ML estimates for known or invented materials:

We ran ML-DFT (r2SCAN) on Sr3Ti2O7 (I4/mmm) and found that its optical dielectric constant is 4.94.
When Ca3Al2Ge3S12 (Ia-3d) is calculated with ML-DFT (r2SCAN), the optical dielectric constant is 5.78.
We ran ML-DFT (r2SCAN) on Pb3Ti2O8 (I4_1/amd) and found that its optical dielectric constant is 5.52.
When Ca11Si4O19 (Cm) is calculated with ML-DFT (r2SCAN), the optical dielectric constant is 2.99.